Properties predicted by machine learning for known or invented materials

ML-DFT (r2SCAN) run on C18H20N4O8 in P-1, (01-1) surface, from the bulk band edges finished: ionization energy = 5.7 eV
ML-DFT (r2SCAN) run on C14H12O8S in P-1, (110) surface, from the bulk band edges finished: ionization energy = 6.1 eV
ML-DFT (r2SCAN) run on gallium tantalum oxide Ga2TaO5 in Pca21, #29, (2 1 0)-oriented surface, from the bulk band edges finished: ionization energy = 6.6 eV
ML-hybrid DFT (HSE06) run on Ga2AsP in R3m, (11-20) surface, from the bulk band edges finished: ionization energy = 5.4 eV
ML-hybrid DFT (HSE06) run on B2Si2O7 (1 1 0) surface in C2/m, #12, from the bulk band edges finished: ionization energy = 9.1 eV
ML-DFT (r2SCAN) run on SrGeF6 (10-14) surface in R-3, #148, from the bulk band edges finished: ionization energy = 10.2 eV
ML-hybrid DFT (HSE06) run on AcOBr (1 1 2) surface in P4/nmm, #129, from the bulk band edges finished: ionization energy = 6.4 eV
ML-hybrid DFT (HSE06) run on rubidium titanium hydride Rb2TiH6 in P-3m1, #164, (10-10)-oriented surface, from the bulk band edges finished: ionization energy = 4.3 eV
ML-r²SCAN+rVV10 run on Mn5H6Si3NaO7 in P-1, (10-1) surface, from the bulk band edges finished: ionization energy = 4.5 eV
ML-DFT (r2SCAN) run on Si2GeP3O12F3 in Pnma, (011) surface, from the bulk band edges finished: ionization energy = 9.9 eV
ML-DFT (r2SCAN) run on K5Nb(CN)8 (1 0 0) surface in I-4, #82, from the bulk band edges finished: ionization energy = 3.8 eV
ML-DFT (r2SCAN) run on Tutton salt Tl2Zn(SO4)2·6H2O (0 1 0) surface, from the bulk band edges finished: ionization energy = 6.9 eV
ML-DFT (r2SCAN) run on strontium indium phosphide Sr3In2P4 in C2/c, #15, (1 0 1)-oriented surface, from the bulk band edges finished: ionization energy = 3.7 eV
ML-hybrid DFT (HSE06) run on magnesium chromium sulfide Mg2Cr2S5 in R3, #146, (0001)-oriented surface, from the bulk band edges finished: ionization energy = 6.9 eV
ML-hybrid DFT (HSE06) run on gallium aluminum antimonide GaAlSb2 in P-4m2, #115, (0 0 1)-oriented surface, from the bulk band edges finished: ionization energy = 4.8 eV
ML-DFT (r2SCAN) run on SiC3 (0001) surface in P63mc, #186, from the bulk band edges finished: ionization energy = 5.6 eV